Estimates for ideal, clean interfaces

Compound; Method; Remark; Work of interfacial separation [J/m²]
Cmce CoGe2(110) on P63/mmc PdTe(10-10); ML-estimated r²SCAN+rVV10; -; 1.74
C2/m TaTe2(20-1) on Cmcm ZrSi(010); ML-estimated r²SCAN+rVV10; -; 0.59
LaPt₂ (110)/HfMo₂ (100) interface; ML-estimated r²SCAN+rVV10; -; 4
Pd₁₃Te₃ (100)/MnGa (001) interface; ML-estimated r²SCAN+rVV10; -; 3.73
tetragonal YSi₂ (101)/Y₂BiO₂ (001) interface; ML-estimated r²SCAN+rVV10; -; 2.2
TiC (100)/CsAu (110) interface; ML-estimated r²SCAN+rVV10; this method failed a lab check: work of separation; 0.67
Ca₃V₂O₈ (11-2)/BaCu₂O₂ (100) interface; ML-estimated r²SCAN+rVV10; -; 0.85
Mo (100)/BaNiF₆ (11-20) interface; ML-estimated r²SCAN+rVV10; this method failed a lab check: work of separation; 3.84
P4/mmm FePd(001) on P63/mmc Cd(0001); ML-estimated r²SCAN+rVV10; -; 2.32
Zn (10-10)/hexagonal MoS₂ (0001) interface; ML-estimated r²SCAN+rVV10; this method failed a lab check: work of separation; 0.4
Nb₄O₅ (201)/NbP (101) interface; ML-estimated r²SCAN+rVV10; -; 2.58
P-3m1 ThCu2P2(10-11) on P-3m1 HfS2(0001); ML-estimated r²SCAN+rVV10; -; 0.64